Estimates from a network trained on simulations for possibly hypothetical materials (not simulated directly)

When Cs2RuN18H18Cl6 (P-3) is calculated with ML-r²SCAN, the electronic dielectric permittivity ε_el (r2SCAN meta-GGA) is 2.88.

When the CdCl₂(0001)/tetragonal ZrO₂(101) interface is calculated with ML-r2SCAN+rVV10 with HSE06 band edges, the valence-band edge of CdCl₂ above that of ZrO₂ is -0.89 eV.

When RhSn2 on AlGaN2(000-1) is calculated with ML-r²SCAN, the areal energy density of the interface is 2.05 J/m^2.

We ran ML-r2SCAN+rVV10 on Cu₃NbSe₄(100) with a Ti₂AlC(0001) overlayer (remark: this method failed a lab check) and found that its ideal work of separation is 2.67 J/m^2.